Approximate values from a learned model for possibly hypothetical materials (not first-principles results):

| compound | space group | system | functional | remark | result |
|---|---|---|---|---|---|
| InxAl1−xSb (x = 0.375)/In0.4375Al0.5625As0.125Sb0.875 (substrate: In0.125Ga0.875Sb(110)) | - | - | ML-HSE06 + spin-orbit coupling | this method failed a lab check | hole barrier from the first layer into the second 0.1 eV |
| trigonal CoUTeO6 | P321 | - | ML-r2SCAN+U | - | energy of formation -2.1 eV per atom |
| ReMoPtW | Amm2 | (100) surface | ML-r²SCAN | - | surface energy 2.7 J/m² |
| cubic AuCsSi2Cl6 | Pa-3 | - | ML-DD-r2SCANH with spin-orbit coupling | - | predicted band gap 6.5 eV |
| YRh5/AlGaAs2(110) Schottky contact | - | - | ML-r²SCAN | - | interface energy -0.7 J/m² |
| Sr2Zn4SnSi3 | P-4m2 | - | ML-r²SCAN | - | predicted band gap 0.0 eV |
| melt-quenched amorphous AlSrOx (Al:Sr = 96:4) | - | - | ML-r2SCAN+rVV10 | a learned potential made the glass | density 3.2 g/cm³ |
| a-Co–Zn–B (77 at.% Co, 13 at.% Zn and 10 at.% B) | - | - | ML-r²SCAN | a learned potential made the glass | density 8.5 g/cm³ |
| (1 0 0) orthorhombic Mg2Ta2KSb8N16 surface | Amm2 | - | an ML model of the study of adsorption in HSE06+D4 (starting from r2SCAN's structures) | - | adsorption energy of H by HSE06+D4 -1.2 eV |
| Na(110) deposited on rhombohedral oxyfluoride-structured YOF(0001) | - | - | ML-r2SCAN+rVV10 | this method failed a lab check | work of separation 0.3 J/m² |
| monolayer α-In2Se3 (tetrahedral In down) on Ni(111) | - | - | ML-r2SCAN+rVV10 with HSE06 band edges | this method failed a lab check | electron barrier 0.3 eV |
| monolayer GaSe on Ni(111) | - | - | ML-r2SCAN+rVV10 | - | unrelaxed work of separation 0.9 J/m² |